Output of a DFT surrogate for materials that may not exist (not calculations).

1. Ba2 Sc2 Se4 Te3 V1 (#86), at 300 kelvin: ML-r²SCAN isotopically pure lattice thermal conductivity 1.10 W/(m K)
2. Be1 O1 (#136), Hᵢ: ML-HSE06 (remark: further charges may be stable) transition level above valence band (+1/0) 5.29 eV
3. crystalline V3Ir on amorphous ZrO2 with 4.5 O/nm² between them: ML-r²SCAN (remark: a learned potential made the glass; this method failed a lab check) effective work function 4.02 eV
4. Co2 Cr1 Se6 (#146): ML-r²SCAN energy of formation -0.38 eV/atom
5. As6 Pb5 Sn2 Te16 (#15): ML-HSE06 electronic permittivity 18.3
6. GaSb/InAs0.4375P0.5625 on InP(001): ML-HSE06 + SOC (remark: this method failed a lab check) electron barrier from the first layer into the second -0.75 eV
7. Cr1 O12 Sr4 V3 (#143): ML-r2SCAN+U estimated band gap 0.47 eV
8. amorphous Hf₀.₃₁Lu₀.₃La₀.₂₅Al₀.₁₄Ox: ML-r²SCAN (remark: a learned potential made the glass) static dielectric constant 18.0
9. K1 N6 Rb2 Ta3 (#189): ML-r²SCAN estimated band gap 1.67 eV
10. Cs1 La4 Mn3 S9 Sb1 (#164): ML-r2SCAN+rVV10 energy of formation -1.80 eV/atom
11. Cr7 N8 Rh1 (#123), neutral V(N), N-rich chemical potentials: ML-r²SCAN defect formation energy 0.63 eV
12. C2 Dy28 O41 (#143), neutral V(Dy), Dy-rich chemical potentials: ML-r²SCAN defect formation energy 6.71 eV
13. Co1 Mg1 O1 P1 (#24), V(Mg): ML-r2SCAN+rVV10 with HSE06 band edges (remark: further charges may be stable) transition level above valence band (+1/0) 0.34 eV
14. amorphous Si10As3Te70S17: ML-r2SCAN+rVV10 (remark: a learned potential made the glass) formation energy -0.03 eV/atom
15. O6 Pt1 Sr3 Zn1 (#167), V(Zn): ML-HSE06 (remark: further charges may be stable) transition level above valence band (0/-1) 0.82 eV
16. largely disordered Ru3Zr on amorphous HfO2: ML-r²SCAN (remark: a learned potential made the glass) unrelaxed work of separation 3.50 J/m²
17. Tl4OIBr (P-1), interstitial Li: an ML model of the study of a defect (r2SCAN, against HSE06's band edges) (remark: further charges may be stable) defect's formation energy in mid-gap, under the growth that favours it 0.67 eV
18. C11H14Br3B5V (P-1): ML-HSE06 estimated band gap 3.19 eV
19. CsHgTe (C2/m), at 300 K: ML-r²SCAN isotopically pure lattice thermal conductivity 0.42 W/(m K)
20. Hf₂Te₅ (2L): ML-r2SCAN+rVV10 (remark: this method failed a lab check) work of separation 0.351 J/m²
21. amorphous silicon boron oxynitride (Si₀.₈B₀.₂O₀.₄₀₇N₀.₉₉₆): ML-r2SCAN+rVV10 (remark: a learned potential made the glass) Young's modulus 192 GPa
22. Ba2 H3 I1 (#164): ML-HSE06 estimated band gap 3.05 eV
23. amorphous Si88Y12 oxide: ML-r²SCAN (remark: a learned potential made the glass) estimated gap with tail states 4.96 eV
24. N2 Sr1 Ti1 (#129), S(N), at the chemical potential limit most favorable to the defect: ML-r2SCAN with HSE06 band edges (remark: further charges may be stable) formation energy with Fermi level in mid gap 1.15 eV
25. amorphous barium magnesium oxynitride (Ba₀.₆₇Mg₀.₃₃O₀.₄₇₉N₀.₃₄₇): ML-r2SCAN with HSE06's shift (remark: a learned potential made the glass; this method failed a lab check) estimated Tauc gap 2.36 eV
26. SrCuRh2O7 (Imma): ML-r2SCAN+U+rVV10 bulk modulus 165 GPa
27. Al4 C2 S1 Se1 (#82): ML-r²SCAN shear modulus 72 GPa
28. Al1 Ge1 Te3 (#22): ML-r2SCAN+rVV10 bulk modulus 19.3 GPa
29. a-SiO₂/(C,Th)O_x/a-HfO₂ (C:Th = 75:25 in the interlayer): ML-r²SCAN (remark: a learned potential made the glass; this method failed a lab check; the HfO2 is largely crystalline) threshold shift -0.581 V
30. Im-3m Mo(111) on I4/mmm Ca4P2O(001): ML-r2SCAN+rVV10 with HSE06 band edges (remark: this method failed a lab check) electron barrier 0.20 eV
31. Ag1 As1 S3 (#63): ML-r²SCAN (remark: without LO-TO splitting) top optical phonon 417 cm-1
32. Ca9 In3 Pt2 Sr4 (#6): ML-r²SCAN shear modulus 13.7 GPa